Estimated by a model fitted to DFT

Calculations on TaN-terminated TaN(10−11) (tungsten carbide structure) covered by Be(0001) with surrogate r2SCAN+rVV10 (remark: this method has passed no lab check, and failed one on pairs that react) yield an interfacial cleavage energy of 3.4 J/m2. Calculations on P4/mmm TiAl(101) on P21/c MoO2(10-1) with surrogate r2SCAN+rVV10 yield a work of separation (WoS) of 3.7 J/m2. With surrogate r2SCAN+rVV10, we obtain for Ir(111) on Ti-ended Ti2SC(0001) (211 MAX structure) (remark: this method has passed no lab check, and failed one on pairs that react) an interfacial cleavage energy of 5.9 J/m2. With surrogate r2SCAN+rVV10, we obtain for a cubic TmIn3(110)/cubic MgSe2(110) junction (remark: this method failed a lab check: work of separation) a work of separation (WoS) of 2 J/m2.